Predictions of a model fitted to DFT for materials that may not exist.

## Ti<sub>2</sub>VCo<sub>4</sub>Ir<sub>3</sub>Ru<sub>2</sub> (C2)
ML-DFT (r2SCAN) results
ħω_p: 3.24 eV

## Pd(001) on LaPO4(001) (monazite structure)
ML-r²SCAN+rVV10 with HSE06 band edges results
Schottky barrier to the conduction band: 3.88 eV